Estimates, from a fitted model

For each compound: ML-estimated v_L [km/s]; ML-estimated volume per atom [Å³ per atom]; ML-estimated formation enthalpy [eV per atom]
Ba<sub>2.99</sub>Y<sub>0.01</sub>Sb<sub>2</sub>, 3.1, 41.8, -1.2
CsKSe, 2.6, 40.2, -1.3
PrPN<sub>2</sub>, 5.9, 14.43, -1.2
Ba2.92Ca0.08Si2P4, 4.6, 27.8, -1.0